Rough figures, taken from calculations and perturbed at random.

With the approximate r2SCAN+rVV10 with HSE06 band edges functional, the conduction offset (film less substrate) for NaLuS2(10-14) (R-3m) covered by TiO2(112) (I41/amd) works out to about -1.4 eV.
According to approximate DFT (r2SCAN), the migration barrier (within the (0 0 1) plane) for Fe interstitial migration in wurtzite ZnO (charge state +2, unpaired electrons: 4) equals about 0.5 eV.
Evaluating the hole barrier for the H-terminated diamond(110)–WGe2 interface (remark: this method failed its lab check) with approximate r2SCAN with HSE06 band edges gives about 1.06 eV.
Approximate hybrid DFT (HSE06) metastable transition level above valence band (+1/0) for a defect pair of a Mg substitutional on Hf and a N substitutional on O in ferroelectric orthorhombic HfO2 (remark: the host may rearrange around Mg_Hf–N_O(0)): 2.42 eV.
Approximate DFT (r2SCAN) upper bound on the migration barrier (in all three dimensions) for As interstitial migration in hexagonal La2O3 (charge state -1) (remark: The lowest form's or the saddle's largest moves, in the smaller cell and then in HSE06, add up to over 0.8 Å, so HSE06's value is less sure): about 1.3 eV.
Result for the PdBi2–single-layer phosphorene interface, approximate r2SCAN+rVV10 level, unrelaxed work of separation: about 0.08 J/m².
[approximate hybrid DFT (HSE06)] The binding energy (positive if they attract) (vanadium_Si(0) + C_i(+1) → vanadium_Si–C_i(+1)) for a defect pair of a vanadium substitutional on Si and the C self-interstitial in 4H-SiC (P63mc, no. 186) is 2.00 eV.
The approximate r2SCAN (VASP, relaxed, spin orbit: False) segregation energy from the bulk for In for Si in plane 2 (site 2, with 1 Ti and 4 Si as neighbours) at a contact of amorphous Ti0.50Si0.50 on Si, sample 3 is about -0.92 eV.
Entry for Ta on Hf's site next to a vacancy of O in HfZrO4 (Pc, an ordered alloy): approximate hybrid DFT (HSE06) binding energy (positive if they attract) (between neutral defects) = about 0.74 eV.
Turning to C2/m As2Te3(100) on R-3m Ba3Nb2O8(0001), the approximate r2SCAN+rVV10 with HSE06 band edges conduction offset (film less substrate) amounts to -3.69 eV.
The approximate hybrid DFT (HSE06) data give the binding energy (positive if they attract) (B_Si(-1) + C_O(-1) → B_Si–C_O(-2)) for a defect pair of a B substitutional on Si and a C substitutional on O in quartz (SiO2) (P3221, no. 154) as -0.91 eV.
For the binding energy (positive if they attract) (between neutral defects) of a defect pair of a Sr substitutional on Zr and the H interstitial in m-ZrO2 (remark: the host may rearrange around Sr_Zr(0)), approximate hybrid DFT (HSE06) yields about 4.1 eV.
